Estimates, from a fitted model

For each compound: ML-estimated lattice part of the thermal conductivity [W/(m K)]; ML-estimated Debye temperature Θ_D [K]; ML-estimated bulk modulus [GPa]; ML-estimated atomic volume Ω [Å^3]
YCrIn₂ (P4/nmm, no. 129) = 3.9 266 75 22
CeHo₀.₂Co₁.₈P₂ = 5.6 410 120 15.4
Fe0.6Cr0.4Sb2 = 2.2 279 80 21
AgMnAs₀.₉Sb₀.₁ = 1.1 214 66 18.3
ZnAlO₂ (I-42d, no. 122) = 14 522 140 11.4
GeSr₂S₃ = 1.4 280 46 26
Pd₀.₉₈Pt₀.₀₂Se (P4₂/mmc, no. 131) = 3.8 217 100 19.3
CdSn₀.₉₆Ni₀.₀₄As₂ (I-42d, no. 122) = 4.4 227 59 28